However they are worded, all statements below give machine-learned estimates of the named method's results, not calculations or measurements. Some random noise has been added.

Here the segregation energy (final minus initial energy as the dopant leaves the semiconductor interior for the best interface site) for B at a site normally held by Si at the interface that Si(111) forms with TiAl2 (remark: an idealized interface) is given by ML-predicted r2SCAN meta-GGA as about -0.94 eV.
For the dopant segregation energy (positive if the dopant prefers the semiconductor interior to every interface site) of one Al atom in an interstitial position sitting between the TaRh3 film and the Si(100) surface (remark: an idealized interface), ML-predicted r2SCAN meta-GGA yields -2.55 eV.
According to ML-predicted HSE06 hybrid DFT, the pairing energy (neutral pair from neutral constituents, > 0 is attractive) for a vanadium-on-Be substitution next to an interstitial Fe atom in wurtzite BeO (P6_3mc, no. 186) equals 0.79 eV.
ML-predicted HSE06 hybrid DFT predicts the E$_{b}$ (neutral defects, > 0 is attractive) for the Be$_{\mathrm{B}}$–Mo$_{\mathrm{i}}$ pair in h-BN to be 4.5 eV.
The ML-predicted r2SCAN meta-GGA data give the solute segregation energy (energy with the dopant at its preferred interface site less that with it in the semiconductor) for an interface between WSi2 and SiGe(100) containing one Ta atom in an interstitial position (remark: an idealized interface) as -3.0 eV.
Density functional theory with ML-predicted HSE06 hybrid DFT puts the binding energy of the complex (positive = bound) for neutral defects for a defect pair of Co in an interstitial position and Mo in an interstitial position in diamond cubic elemental silicon (No. 227) at 1.3 eV.
The ML-predicted r²SCAN+rVV10 number for the interfacial work of separation of the Ni(111)-on-ZnAl2O4(001) interface carrying 9.2e14 atoms/cm² of N (remark: this method failed a lab check: a work of adhesion's change between two substrates) is about 1.1 J/m².
The relaxed work of separation obtained with ML-predicted r2SCAN meta-GGA for the Sb(0001)/B-terminated ScB2(11-21) boundary decorated with 1.9e14 N atoms per square centimetre (remark: not checked against measurements) is about 0.9 J/m².
The ML-predicted r2SCAN meta-GGA data give the segregation energy per atom (most stable interface position minus a position inside the semiconductor) for the Be/Si(110) interface with Zr at an interstitial site (remark: an idealized interface) as -2.6 eV.
At the ML-predicted r2SCAN meta-GGA level, the best-site segregation energy for P occupying one Si site sitting between the NbPt2 film and the SiGe(110) surface (remark: an idealized interface) is -0.9 eV.
The relaxed interfacial work of separation that ML-predicted r2SCAN meta-GGA assigns to the Al(001)/SrVO3(110) boundary decorated with 9.7 N atoms per square nanometre (remark: not checked against measurements) is 1.8 J/m².
The ML-predicted r2SCAN meta-GGA value of the energy of segregation (dopant at the optimal interface site minus dopant in the semiconductor) for interstitial Cl at the Si(110) face beneath a layer of TaGe2 (remark: an idealized interface) is -3.13 eV.
What does ML-predicted r2SCAN meta-GGA give for the minimum segregation energy (interface minus semiconductor interior, at the most favourable site) of In at a site normally held by Ge at the Ge(111) face beneath a layer of ZrSi (remark: an idealized interface)? -1.1 eV.
Here the binding energy of the complex (neutral defects, positive = bound) for a complex of an interstitial Pt atom and an interstitial Ti atom in Ge is given by ML-predicted HSE06 hybrid DFT as 1.0 eV.
The ML-predicted r²SCAN+rVV10 functional places the relaxed separation energy per unit area for Cu(111) on WSi2(001) with a sheet density of 8.5e14 Si atoms per cm² between them (remark: this method has passed no lab check, and failed one on pairs that react) at 2.9 J/m².
Method: ML-predicted r²SCAN+rVV10; property: interfacial work of separation; structure: an interface holding S at a coverage of 0.71 ML between Sr(111) and N-terminated Ta2N(-12-11) (remark: this method has passed no lab check, and failed one on pairs that react); value: about 1.09 J/m².
